Machine-learning estimates, not calculations

crystal	method	remark	result
P6_3/mmc ruthenium(10-10)/Fd-3m YPt2(110) interface	surrogate r2SCAN+rVV10	-	work of separation (WoS) 3.96 J m⁻²
Pm-3m AuZn(111)/R-3m aluminum carbide (0001) interface	surrogate r2SCAN+rVV10	this method failed a lab check: work of separation	work of separation (WoS) 1.3 J m⁻²
Fm-3m Ca(111) on I41/a CaMoO4(101)	surrogate r2SCAN+rVV10	this method failed a lab check: work of separation	work of separation (WoS) 1.4 J m⁻²
Fm-3m Pd(100) on Fm-3m Co2MnSi(110)	surrogate r2SCAN+rVV10	-	work of separation (WoS) 4.43 J m⁻²
R-3m PdCoO2(01-12) on Pbcn V2C(010)	surrogate r2SCAN+rVV10	-	work of separation (WoS) 3.52 J m⁻²
Im-3m lithium(100)/Pnma dinickel germanide (100) interface	surrogate r2SCAN+rVV10	-	work of separation (WoS) 2.23 J m⁻²
magnesium fluoride (101)–ruthenium aluminide (110) interface	surrogate r2SCAN+rVV10	this method failed a lab check: a work of adhesion's change between two substrates	interfacial cleavage energy 0.63 J m⁻²
P63/mmc Ti3AlC2(0001) on P-31m BaSb2O6(10-11)	surrogate r2SCAN+rVV10	this method failed a lab check: work of separation	work of separation (WoS) 5.44 J m⁻²
Pnnm Pd2B(110)/P6_3/mmc niobium diselenide (0001) interface	surrogate r2SCAN+rVV10	-	work of separation (WoS) 1.18 J m⁻²
P-6m2 tungsten carbide (11-20)/R3m IGZO(11-20) interface	surrogate r2SCAN+rVV10	this method failed a lab check: work of separation	work of separation (WoS) 2.54 J m⁻²
Co(0001) on Na2O(110) (antifluorite structure)	surrogate r2SCAN+rVV10	this method failed a lab check: a work of adhesion's change between two substrates	interfacial cleavage energy 1.22 J m⁻²
Im-3m K(110) on Fm-3m ThP(100)	surrogate r2SCAN+rVV10	-	work of separation (WoS) 0.51 J m⁻²
P2_13 cobalt monosilicide (111)/P-3m1 hafnium ditelluride (0001) interface	surrogate r2SCAN+rVV10	-	work of separation (WoS) 1.17 J m⁻²
Fm-3m titanium nitride (100)/P6/mmm SrAg5(0001) interface	surrogate r2SCAN+rVV10	-	work of separation (WoS) 1.25 J m⁻²
Fm-3m gold(111)/Pm-3m HoTl(100) interface	surrogate r2SCAN+rVV10	-	work of separation (WoS) 3.2 J m⁻²
Fm-3m strontium sulfide (100)/Cmcm CaPtO3(011) interface	surrogate r2SCAN+rVV10	-	work of separation (WoS) 1.2 J m⁻²